Task: estimate the ML-r2SCAN+U result for CrZrO₄Li (No. 4).
Answer: Young's modulus (Y) 198 GPa

Task: estimate the ML-r2SCAN meta-GGA result for W₂RhRu₇Ir₄Ti₃ (No. 12).
Answer: imaginary part of the interband dielectric function at 1.25 eV 46.7

Q: What does ML-r2SCAN meta-GGA give for AgNi₈In₆Sc₃La₂ (No. 11)?
A: The imaginary part of the dielectric constant at a wavelength of 633 nm is 17.4.

Task: estimate the ML-r2SCAN meta-GGA result for Al₃AgK₂F₁₂ (No. 84).
Answer: average volume per atom 13.0 Å3/atom